Output of a DFT surrogate (not calculations).

Pt(111) on CaTiO3(001) (orthorhombic perovskite structure)
functional: ML-r2SCAN+rVV10 with HSE06 band edges
Schottky barrier to the conduction band: 0.8 eV

Sb(0001)/TiO2(110) (brookite structure)
functional: ML-r2SCAN+rVV10 with HSE06 band edges
Schottky barrier to the conduction band: 0.6 eV

Cr(110)/ScN(001) (rock salt structure)
functional: ML-r2SCAN+rVV10 with HSE06 band edges
Schottky barrier to the conduction band: -0.4 eV

Pt(111)/LaAlO3(10−10) (rhombohedral perovskite structure)
functional: ML-r2SCAN+rVV10 with HSE06 band edges
Schottky barrier to the conduction band: 2.8 eV

CuAu(101) on YAlO3(001) (orthorhombic perovskite structure)
functional: ML-r2SCAN+rVV10 with HSE06 band edges
Schottky barrier to the conduction band: 3.8 eV

RuAl(110)/ZnO(11−20) (wurtzite structure)
functional: ML-r2SCAN+rVV10 with HSE06 band edges
Schottky barrier to the conduction band: 0.0 eV

Pd(111) on ZnO(10−10) (wurtzite structure)
functional: ML-r2SCAN+rVV10 with HSE06 band edges
Schottky barrier to the conduction band: 0.7 eV

W(110)/ZnTiO3(0001) (ilmenite structure)
functional: ML-r2SCAN+rVV10 with HSE06 band edges
Schottky barrier to the conduction band: 1.1 eV

Rh(111)/CaF2(110) (fluorite structure)
functional: ML-r2SCAN+rVV10 with HSE06 band edges
Schottky barrier to the conduction band: 4.8 eV

Re(0001) on Si3N4(10−10) (β-silicon nitride structure)
functional: ML-r2SCAN+rVV10 with HSE06 band edges
Schottky barrier to the conduction band: 3.5 eV

CuPd(110)/LaInO3(100) (orthorhombic perovskite structure)
functional: ML-r2SCAN+rVV10 with HSE06 band edges
Schottky barrier to the conduction band: 1.9 eV

Pd(001)/SiC(10−10) (4H structure)
functional: ML-r2SCAN+rVV10 with HSE06 band edges
Schottky barrier to the conduction band: 2.0 eV

Pd(111)/BaWO4(001) (scheelite structure)
functional: ML-r2SCAN+rVV10 with HSE06 band edges
Schottky barrier to the conduction band: 2.7 eV

Pt(111)/SiO2(0001) (quartz structure)
functional: ML-r2SCAN+rVV10 with HSE06 band edges
Schottky barrier to the conduction band: 3.5 eV

NiAl(110)/MgCO3(10−14) (calcite structure)
functional: ML-r2SCAN+rVV10 with HSE06 band edges
Schottky barrier to the conduction band: 2.7 eV

Pb(001)/CaTiO3(001) (orthorhombic perovskite structure)
functional: ML-r2SCAN+rVV10 with HSE06 band edges
Schottky barrier to the conduction band: 0.3 eV

Li(110)/MgO(110) (rock salt structure)
functional: ML-r2SCAN+rVV10 with HSE06 band edges
Schottky barrier to the conduction band: 2.1 eV

Pt3Sn(111)/SiC(10−10) (4H structure)
functional: ML-r2SCAN+rVV10 with HSE06 band edges
Schottky barrier to the conduction band: 1.9 eV

Pt3Sn(111)/ZnF2(110) (rutile structure)
functional: ML-r2SCAN+rVV10 with HSE06 band edges
Schottky barrier to the conduction band: 1.5 eV

TiAl(101)/Si3N4(0001) (β-silicon nitride structure)
functional: ML-r2SCAN+rVV10 with HSE06 band edges
Schottky barrier to the conduction band: 3.5 eV

Cu(111)/CuAlO2(01−12) (delafossite structure)
functional: ML-r2SCAN+rVV10 with HSE06 band edges
Schottky barrier to the conduction band: 1.7 eV

Pb(001)/WO3(010) (monoclinic tungsten trioxide structure)
functional: ML-r2SCAN+rVV10 with HSE06 band edges
Schottky barrier to the conduction band: 0.1 eV

NiAl(110)/NaF(001) (rock salt structure)
functional: ML-r2SCAN+rVV10 with HSE06 band edges
Schottky barrier to the conduction band: 3.3 eV

Cu(111)/MgF2(110) (rutile structure)
functional: ML-r2SCAN+rVV10 with HSE06 band edges
Schottky barrier to the conduction band: 3.0 eV

CuZn(110)/Y2Si2O7(110) (thortveitite structure)
functional: ML-r2SCAN+rVV10 with HSE06 band edges
Schottky barrier to the conduction band: 2.5 eV

Cr(110)/Ta3N5(110) (pseudobrookite structure)
functional: ML-r2SCAN+rVV10 with HSE06 band edges
Schottky barrier to the conduction band: 0.2 eV

Sb(0001)/LaOBr(001) (matlockite structure)
functional: ML-r2SCAN+rVV10 with HSE06 band edges
Schottky barrier to the conduction band: 1.8 eV

Be(0001)/MgO(001) (rock salt structure)
functional: ML-r2SCAN+rVV10 with HSE06 band edges
Schottky barrier to the conduction band: 5.0 eV

Al(111)/ZrO2(−111) (baddeleyite structure)
functional: ML-r2SCAN+rVV10 with HSE06 band edges
Schottky barrier to the conduction band: 1.1 eV

Cu3Au(111)/Al2O3(0001) (corundum structure)
functional: ML-r2SCAN+rVV10 with HSE06 band edges
Schottky barrier to the conduction band: 5.3 eV

CuAu(101)/HfO2(210) (polar orthorhombic hafnia structure)
functional: ML-r2SCAN+rVV10 with HSE06 band edges
Schottky barrier to the conduction band: 3.0 eV

Au(001)/Ca-terminated CaTiO3(010) (orthorhombic perovskite structure)
functional: ML-r2SCAN+rVV10 with HSE06 band edges
Schottky barrier to the conduction band: 1.9 eV